Every entry in this file is a machine-learned estimate of what the listed functional would return, not a calculated or measured result. Some random noise has been added.

For the relaxed work of separation of TiN(001) on SiC(110) (zinc blende type) with 6.5e14 atoms/cm² of chlorine between them (remark: this method failed its lab check), surrogate r2SCAN+rVV10 yields about 0.8 J m-2.
In surrogate r2SCAN, the segregation energy (best interface site versus semiconductor bulk, negative values favour pile-up) associated with a single tantalum interstitial at the plane of contact between ZrSi<sub>2</sub> and Ge(001) (remark: an idealized interface) is -2.64 eV.
In this work, the energy of segregation (dopant at the optimal interface site minus dopant in the semiconductor) for the N_Si substitutional defect at the Hf<sub>2</sub>Si/SiGe(001) interface (remark: an idealized interface) at the surrogate r2SCAN level is about -4.14 eV.
The surrogate r2SCAN prediction for the relaxed film-substrate work of separation of trigonal boria-structured B<sub>2</sub>O<sub>3</sub>(01-11) coated with Cu(111), with 10.2 atoms/nm² of chlorine at the boundary (remark: not checked against measurements) is 0.01 J m-2.
The table lists the surrogate r2SCAN+rVV10 relaxed separation work for Cr(110) on N-ended TaN(0001) (tungsten carbide type) with boron at a dose of 2.0e14 cm^-2 where the two meet (remark: this method has passed no lab check, and failed one on pairs that react) as 5.0 J m-2.
At the surrogate HSE06 level, the stepwise interstitial binding energy for a complex of one vacancy and one S on adjoining lattice sites in diamond-cubic Ge (Fd-3m) after capturing interstitial niobium (remark: all defects neutral) is 2.96 eV.
When a film of CuAu(101) on cuprite-structured Cu<sub>2</sub>O(111) with 6.5 oxygen atoms per square nanometre at the interface (remark: this method failed a lab check: a work of adhesion's change between two substrates) is treated with surrogate r2SCAN+rVV10, the relaxed work of separation is about 1.2 J m-2.
At the surrogate r2SCAN level, the work of separation for Au(111) on CrB-structured VB(101) with 1 ML of fluorine where the two meet (remark: not checked against measurements) is 0.08 J m-2.
Surrogate r2SCAN puts the dopant segregation energy (positive if the dopant prefers the semiconductor interior to every interface site) for HfGe on Si(001) with boron at an interstitial site at the interface (remark: an idealized interface) at -4.7 eV.
For the interface segregation energy of one silver atom in an interstitial position at the interface that Ge(001) forms with AuCu (remark: an idealized interface), surrogate r2SCAN yields -1.9 eV.
Surrogate HSE06 puts the E_b (positive means attraction) for neutral pair from neutral constituents for the Naᵢ–F_Sb center in GaSb (gallium(III) antimonide) at 1.3 eV.
If you need the separation energy per unit area (after relaxation, impurity kept on the side that minimizes the energy) for Pd(111) in contact with rock salt-structured NbN(001) across an interface containing a sheet density of 6.2e14 carbon atoms per cm² (remark: this method has passed no lab check, and failed one on pairs that react), surrogate r2SCAN+rVV10 gives 2.6 J m-2.
Property: work of separation; system: NiAl(110) on rock salt-structured HfN(001) with 9.8e14 atoms/cm² of chromium trapped beneath the film (remark: not checked against measurements); surrogate r2SCAN value: 2.90 J m-2.
System: the Nb(110)-on-rock salt-structured TiN(110) interface carrying 6.8 boron atoms per square nanometre (remark: this method has passed no lab check, and failed one on pairs that react); functional: surrogate r2SCAN+rVV10; interfacial work of separation (both surfaces relaxed, impurity retained by the one that binds it more strongly): 4.42 J m-2.
The surrogate r2SCAN value of the best-site segregation energy for interstitial cobalt at the ZrSi (FeB type)/Si(110) interface (remark: an idealized interface) is about -2.4 eV.
Note on substitutional aluminum on the Si site at the Ti<sub>3</sub>Ga/Si(111) interface (remark: an idealized interface): interface segregation energy (lowest-energy interface site minus semiconductor bulk site) with surrogate r2SCAN is about -1.2 eV.
The E_b (energy cost of separating the pair) for neutral defects obtained with surrogate HSE06 for the Ba–Be complex (Ba_{Cd}–Be_{Cd}) in cubic cadmium telluride is 0.3 eV.
